Machine-learning estimates, not calculations

* PdGe(011) (Pnma)/MoC(11-20) (P-6m2) stack: ML-estimated r²SCAN+rVV10 work of separation 2.63 J/m²
* ThTe(110) (Pm-3m)/CsO(011) (Immm) stack: ML-estimated r²SCAN+rVV10 (remark: this method failed a lab check: work of separation) work of separation 0.29 J/m²
* AgScO2(0001) (R-3m)/B6As(01-12) (R-3m) stack: ML-estimated r²SCAN+rVV10 work of separation 1.93 J/m²
* Fm-3m Al(111) on Im-3m Mo(100): ML-estimated r²SCAN+rVV10 work of separation 4.58 J/m²